Estimated by a model fitted to DFT

Within ML-predicted r2SCAN, cadmium migration by the vacancy mechanism in TaN (P-6m2) (WC-type, on Ta's site, paired with a vacancy of Ta) is found to have a migration barrier of 3.3 eV. Zr-site Sn with an adjacent Zr vacancy with charge -4 in ZrO2 (P42/nmc) (tetragonal) was studied in ML-estimated r2SCAN, where its kinetic barrier to long-range diffusion equals 2.99 eV. Within ML-predicted HSE06, vanadium migration by the interstitial mechanism in GeO2 (P3121) (α-quartz, charge +3) is found to have a migration barrier of 1.01 eV. Within estimated r2SCAN, Cr on interstitial sites with charge 0 in MgO (Fm-3m) (rock-salt) is found to have a long-range migration barrier of 0.74 eV. Nb migration by the interstitial mechanism in Si (Fd-3m) (diamond-cubic, charge 0) was studied in ML-estimated r2SCAN, where its hopping barrier for long-range diffusion equals 2.29 eV. Ta interstitial [+3] in GaAs (zinc-blende) was studied in ML-estimated HSE06, where its migration energy equals 1.66 eV. The +1 state of P_O with a neighbouring V_O in wurtzite BeO was studied in surrogate r2SCAN, where its migration barrier equals 3.04 eV. Ru(i) in charge state +1 in In0.5Ga0.5As, with In and Ga in alternate (001) planes (the real alloy is mostly random) was studied in ML-estimated r2SCAN, where its migration barrier equals 0.51 eV.